Properties predicted by machine learning for possibly hypothetical materials (not simulated directly)

Calculations on a-Si10.5Al10.1Ta7.8Ti5.4O66.3 with ML-r²SCAN (remark: a learned potential made the glass) yield an estimated gap with tail states of 3.23 eV.
Calculations on the Mg0.8125Zn0.1875S/Zn0.4375Mg0.5625S0.6875Te0.3125 heterojunction, coherently strained to (001)-oriented GaAs with ML-HSE06 + SOC (remark: this method failed a lab check) yield an electron barrier from the first layer into the second of -0.10 eV.
With ML-r²SCAN+rVV10, we obtain for single-layer GaS/ZrC(100) a unrelaxed work of separation of 0.50 J/m².
With ML-r²SCAN with HSE06 band edges, we obtain for the InP(001)–PdCu3 interface (remark: this method failed a lab check) an electron barrier of 0.38 eV.
Calculations on S in Pt at 700 K with ML-r²SCAN yield a free energy of segregation to grain boundaries of -1.18 eV.
With ML-r²SCAN, we obtain for LiCeS2 (space group I4mm) a mean electron effective mass of 1.18 m_e.
With ML-r²SCAN+rVV10, we obtain for a-Si17.5Ca12.1B9.3O61.1 (remark: a learned potential made the glass) a density of 2.55 g/cm³.
Calculations on Rb2NaInO3 (space group P1) with ML-HSE06 yield an estimated band gap of 3.33 eV.
With ML-r²SCAN, we obtain for the interface between LaPb and a-HfO2 (remark: a learned potential made the glass) a unrelaxed work of separation of 2.48 J/m².
Calculations on an YSi2(101) [I41/amd] contact to Mg2Si(111) [Fm-3m] with ML-r²SCAN+rVV10 with HSE06 band edges (remark: this method failed a lab check) yield an electron barrier of 0.15 eV.
With ML-r²SCAN, we obtain for KRb2F3 (space group Fm-3m) a static dielectric constant of 6.15.
Calculations on the (110) face of Na3CuNb2Sb2Se12 (space group P-1) with an ML model of the study of adsorption in HSE06+D4 (starting from r²SCAN's structures) yield an adsorption energy of H2O by HSE06+D4 of -0.52 eV.
Calculations on LiHgPO4 (space group P-421m) with ML-r²SCAN (remark: without LO-TO splitting) yield a highest zone-center phonon frequency of 1077 cm-1.
Calculations on a Sb_Ge center in CaGeO3 garnet with ML-r²SCAN with HSE06 band edges (remark: further charges may be stable) yield a transition level above valence band (0/-1) of 3.85 eV.
Calculations on La5Ag3 (space group P4/mmm) with ML-r²SCAN (remark: without LO-TO splitting) yield a highest zone-center phonon frequency of 125 cm-1.
With ML-r²SCAN, we obtain for a neutral v_Pt center in VPt (space group Pmma) (Pt-rich) a formation energy of 3.48 eV.
Calculations on NaGaO2 (space group C2/m) with ML-r²SCAN yield an estimated band gap of 3.47 eV.
With ML-r²SCAN, we obtain for a dilute As solute in body-centered cubic Mo a heat of solution from its element of 0.46 eV.
Calculations on a neutral V_Te center in CaSnTe2 (space group P4/mmm) (Te-rich) with ML-r²SCAN yield a formation energy of 2.84 eV.
Calculations on Mg3NiRh2Sn3 (space group P-62m) with ML-r²SCAN, quasi-harmonic to first order yield a mean linear thermal expansion at 300 K by r2SCAN of 14.4 10⁻⁶/K.
Calculations on the Ga0.9375Al0.0625P/Al0.375Ga0.625As0.0625P0.9375 heterojunction, coherently strained to (001)-oriented In0.875Al0.125As with ML-HSE06 + SOC (remark: this method failed a lab check) yield an electron barrier from the first layer into the second of 0.09 eV.
Calculations on a-Si19.1Sr9.9Al9.2O61.8 with ML-r²SCAN (remark: a learned potential made the glass) yield a static dielectric constant of 7.31.
Calculations on LaSc2GaSn (space group I4mm) with ML-r²SCAN yield a bulk modulus of 64 GPa.
With ML-r²SCAN, we obtain for the interface between crystalline Be and a-ZrO2, with 2 interfacial O atoms per nm² (remark: a learned potential made the glass) a unrelaxed work of separation of 3.06 J/m².
Calculations on Cu6Si3Pb3O20 (space group Cm) with ML-HSE06 yield an estimated band gap of 1.31 eV.
With ML-HSE06 + SOC, we obtain for the Al0.125Ga0.875As0.5625Sb0.4375/In0.625Al0.0625Ga0.3125As heterojunction, coherently strained to (001)-oriented GaSb (remark: this method failed a lab check) an electron barrier from the first layer into the second of -0.41 eV.
With ML-r²SCAN with HSE06 band edges, we obtain for a vanadium atom occupying a niobium lattice site in NaCaNbO4 (space group Cmcm) (in the growth that favours it most) (remark: further charges may be stable) a formation energy with Fermi level in mid gap of -0.17 eV.
With ML-GGA-PBEsol, we obtain for the (11-20) face of Mg2NbMoO6 (space group R3) an ionization energy of 4.89 eV.
With ML-r²SCAN, we obtain for a-Sr22Al14.7Si6.5O56.9 (remark: a learned potential made the glass) a formation energy of -3.18 eV/atom.
With ML-r²SCAN+rVV10, we obtain for amorphous magnesium-tellurium-selenium (20 at.% Mg, 42 at.% Te and 38 at.% Se) (remark: a learned potential made the glass) a Young's modulus of 24.7 GPa.
Calculations on Hf5Ge3 (space group P63/mcm) with ML-PBEsol + SOC yield a phonon-limited resistivity at 300 K of 43.4 μΩ cm.
Calculations on the (011) surface of RhZn2 (space group Cmcm) with ML-r²SCAN yield a surface energy of 1.53 J/m2.